Surrogate-model predictions

alpha-Al2O3 in R-3c, La on Al's site next to interstitial F / ML-predicted HSE06 (remark: shallow levels aren't counted) / (0/-) CTL below the CBM: 6.1 eV
bixbyite In$_{2}$O$_{3}$ in Ia-3, Fe–S complex ($\mathrm{Fe_{i}}$–$\mathrm{S_{O}}$) / ML-predicted HSE06 (remark: shallow levels aren't counted) / (+/0) CTL below the CBM: 0.04 eV